ML estimates (not calculations):

Formula, Symmetry, Method, Bare plasma frequency ωpl [eV]
ScGa5, "Fdd2, no. 43", ML-r2SCAN, 5.44
La4Sc3Rh2, "C2/m, no. 12", ML-r2SCAN, 2.26
HfTaGa, "Ima2, no. 46", ML-r2SCAN, 3.35
Bi4Au5Si2, "P2/m, no. 10", ML-r2SCAN, 4.69
Sc3Zn2In3, "P-62m, no. 189", ML-r2SCAN, 3.77
Pt3Ga2Te2, "R-3m, no. 166", ML-r2SCAN, 3.97
AuPdSi2, "Cmcm, no. 63", ML-r2SCAN, 4.92
Tm3NbGa4Co5Ir, "Pbcm, no. 57", ML-r2SCAN, 1.90
Al3Fe21Pd40, "Amm2, no. 38", ML-r2SCAN, 3.98
CrPd2Pt6, C2/m, ML-r2SCAN, 3.59
Ag2SnGe, P42/n, ML-r2SCAN, 4.18
LaTe3, R3m, ML-r²SCAN+rVV10, 4.72
Ti5Al2ZnNi3As3, "I4/mcm, no. 140", ML-r2SCAN, 1.87
Ca2MgRh2, "Immm, no. 71", ML-r2SCAN, 4.21
NiPtIn4, "P4/mmm, no. 123", ML-r2SCAN, 7.23
Mg9In2Sn, "P4/mmm, no. 123", ML-r2SCAN, 7.00
RhV4Se8, "F-43m, no. 216", ML-r2SCAN, 1.37
AuPd6Pt, P4/mmm, ML-r2SCAN, 5.61
Sc2Co2Si, "I4, no. 79", ML-r2SCAN, 2.27
Rh7SnCa2Se2, "C2/m, no. 12", ML-r2SCAN, 2.87
Zr5Sc8InB12Pd3, "C2/m, no. 12", ML-r2SCAN, 2.28
Cu3Rh2Ag, "P4/mmm, no. 123", ML-r2SCAN, 5.26
Ba2SbGeSe5, Cmc21, ML-r²SCAN+rVV10, 2.13
Y4Pd3Cu, "Pmm2, no. 25", ML-r2SCAN, 4.04